Estimates for ideal, clean interfaces

Calculations on La (111) on top of Mo2C (111) with ML-predicted r2SCAN+rVV10 (remark: this method has passed no lab check, and failed one on pairs that react) yield a work of separation of 3.05 J/m².
Calculations on CuPd (110) on top of IrO2 (101) with ML-predicted r2SCAN+rVV10 (remark: this method has passed no lab check, and failed one on pairs that react) yield a work of separation of 2.21 J/m².
Calculations on Pm-3m ScRh3(100) on Fm-3m LaMg3(111) with ML-predicted r2SCAN+rVV10 yield a work of separation of 3.65 J/m².
Calculations on BaSe3 (100) [P-421m]/InGaZnO4 (11-20) [R3m] with ML-predicted r2SCAN+rVV10 yield a work of separation of 0.84 J/m².
Calculations on Ni (111) [Fm-3m]/YPd3 (111) [Pm-3m] with ML-predicted r2SCAN+rVV10 yield a work of separation of 3.39 J/m².
With ML-predicted r2SCAN+rVV10, we obtain for Fm-3m LuN(100) on R-3m B6O(01-12) a work of separation of 1.89 J/m².
Calculations on Im-3m Na(100) on Cmcm YGe3(001) with ML-predicted r2SCAN+rVV10 yield a work of separation of 1.1 J/m².
With ML-predicted r2SCAN+rVV10, we obtain for Sb (0001) on top of B-terminated MoB2 (0001) (remark: this method has passed no lab check, and failed one on pairs that react) a work of separation of 0.82 J/m².
Calculations on Pd (111) [Fm-3m]/W (110) [Pm-3n] with ML-predicted r2SCAN+rVV10 yield a work of separation of 5.28 J/m².
With ML-predicted r2SCAN+rVV10, we obtain for I4/mcm TlSe(211) on Cmcm KCuO2(010) a work of separation of 0.46 J/m².
With ML-predicted r2SCAN+rVV10, we obtain for CsBr (110) [Pm-3m]/LuN (100) [Fm-3m] a work of separation of 0.36 J/m².
With ML-predicted r2SCAN+rVV10, we obtain for HoS (100) [Fm-3m]/La4Ti3O12 (10-14) [R-3] (remark: this method failed a lab check: work of separation) a work of separation of 1.3 J/m².